Calculated results with some random noise added

1. monoclinic HfO2 [P21/c], complex of Nb on the Hf sublattice and one La atom in place of a host Hf atom at nearest-neighbour separation: approximate HSE06 position of the 0/-1 level above the VBM 3.84 eV
2. wurtzite GaN, carbon substituting for gallium paired with lithium at a gallium site: approximate HSE06 (remark: the host may rearrange around C_Ga–Li_Ga(+2)) +2/+1 level, VBM-referenced 0.45 eV
3. alpha-quartz SiO2 [P3221], P_Si-O_i complex: approximate HSE06 binding energy of the complex formed via P_Si(+1) + O_i(-1) → P_Si–O_i(0) 1.28 eV
4. 2H-AlN, C_N-Zr_Al pair: approximate HSE06 transition level below conduction band (+3/+1) 5.95 eV
5. hafnon, HfSiO4, complex of a N_O substitution and substitutional N on the O sublattice: approximate HSE06 (remark: the host may rearrange around N_O–N_O(+3)) binding energy of the +3 complex 3.54 eV
6. silicon, substitutional Ge on the Si sublattice next to an extra, interstitial Cu atom: approximate HSE06 equilibrium binding energy at the valence band's top -0.36 eV
7. Al2O3 [C2/m], interstitial F atoms in charge state -1, θ-phase: approximate r2SCAN diffusion barrier (along [0 1 0]) 0.98 eV
8. 4H-SiC, B_C substitutional defect adjacent to the F interstitial: approximate HSE06 energy of the 0/-2 transition above the valence band top 2.12 eV
9. β-Ga2O3 [C2/m], S at a site normally held by O paired with the Sn_Ga substitutional defect at nearest-neighbour distance: approximate HSE06 transition level below conduction band (+3/+1) 2.94 eV